{"compound": "C12H14Pb2O2", "space_group": "No. 2", "method": "ML-r²SCAN+SOC", "spin-splitting energy ΔE (CB) [meV]": 0}
{"compound": "Sr3CaCoO6", "space_group": "No. 167", "method": "ML-r²SCAN+U shifted to the HSE06 gap", "n_⊥c (λ = 589 nm)": 2.2}
{"compound": "Mg3ZnTe4", "space_group": "P-43m", "method": "ML-r²SCAN+rVV10", "first moment of the normalized phonon density of states [1/cm]": 153}
{"compound": "Sc4In2N3", "space_group": "P-3m1", "method": "ML-r2SCAN", "cohesive energy including spin-orbit coupling [eV per atom]": 5.4}